Values estimated by a neural network for materials that may not exist.

Within ML-r2SCAN, RhAsS (P2_13) is found to have a highest transverse thin-film piezoelectric coefficient e31,f of 0.15 C m⁻².
BaAlCl5 (P2_12_12_1) was studied in ML-r2SCAN, where its highest transverse thin-film piezoelectric coefficient e31,f equals 0.11 C m⁻².
Within ML-r2SCAN+rVV10 and r2SCAN, CaGaAlTe4 (I-4) is found to have a highest transverse thin-film piezoelectric coefficient e31,f of 0.6 C m⁻².
Within ML-r2SCAN+rVV10 and r2SCAN, Ca5TeS4 (I4) is found to have a highest transverse thin-film piezoelectric coefficient e31,f of 0.09 C m⁻².
Li4CoTiO6 (C2) was studied in ML-r2SCAN+U and HSE06, where its highest transverse thin-film piezoelectric coefficient e31,f equals 0.5 C m⁻².
Within ML-r2SCAN+rVV10 and r2SCAN, BaCaMgAs2 (Cmc21) is found to have a highest transverse thin-film piezoelectric coefficient e31,f of 0.7 C m⁻².
Within ML-r2SCAN, Ni4B6O12S (P2_1) is found to have a highest transverse thin-film piezoelectric coefficient e31,f of 0.8 C m⁻².
Cu2Sc2O5 (Pna2_1) was studied in ML-r2SCAN and HSE06, where its highest transverse thin-film piezoelectric coefficient e31,f equals 0.06 C m⁻².
InYO3 (R3m) was studied in ML-r2SCAN, where its highest transverse thin-film piezoelectric coefficient e31,f equals 0.16 C m⁻².
Within ML-r2SCAN+rVV10 and r2SCAN, CaZnTe2 (P-4m2) is found to have a highest transverse thin-film piezoelectric coefficient e31,f of 0.36 C m⁻².
Within ML-r2SCAN, MgSb2 (Pna2_1) is found to have a highest transverse thin-film piezoelectric coefficient e31,f of 0.09 C m⁻².
Within ML-r2SCAN+rVV10 and r2SCAN, CdGaAsO (R3m) is found to have a highest transverse thin-film piezoelectric coefficient e31,f of 0.4 C m⁻².
Within ML-r2SCAN+U and HSE06, ZnHgFe4O8 (F-43m) is found to have a highest transverse thin-film piezoelectric coefficient e31,f of 0.21 C m⁻².
Within ML-r2SCAN, Sr3Gd3TaSi2O14 (P2) is found to have a highest transverse thin-film piezoelectric coefficient e31,f of 0.6 C m⁻².
Within ML-r2SCAN, HgZnSe2 (Pna2_1) is found to have a highest transverse thin-film piezoelectric coefficient e31,f of 0.31 C m⁻².
Zn3Ga3NbGe2O14 (P321) was studied in ML-r2SCAN, where its highest transverse thin-film piezoelectric coefficient e31,f equals 0.6 C m⁻².
Within ML-r2SCAN, Ca3Rh2O6 (Pmc2_1) is found to have a highest transverse thin-film piezoelectric coefficient e31,f of 0.9 C m⁻².
Mg2CdZnS4 (I-42m) was studied in ML-r2SCAN, where its highest transverse thin-film piezoelectric coefficient e31,f equals 0.29 C m⁻².
Ga4Te3S (P6_3mc) was studied in ML-r2SCAN+rVV10 and r2SCAN, where its highest transverse thin-film piezoelectric coefficient e31,f equals 0.05 C m⁻².
SbAlO3 (Cc) was studied in ML-r2SCAN+rVV10 and r2SCAN, where its highest transverse thin-film piezoelectric coefficient e31,f equals 1.1 C m⁻².
Within ML-r2SCAN, Ca3Sm2O6 (Pmc21) is found to have a highest transverse thin-film piezoelectric coefficient e31,f of 0.6 C m⁻².
Zn2Ge2AsP3 (C2) was studied in ML-r2SCAN, where its highest transverse thin-film piezoelectric coefficient e31,f equals 0.12 C m⁻².
SrCaZnSb2 (Cmc2_1) was studied in ML-r2SCAN+rVV10 and r2SCAN, where its highest transverse thin-film piezoelectric coefficient e31,f equals 0.9 C m⁻².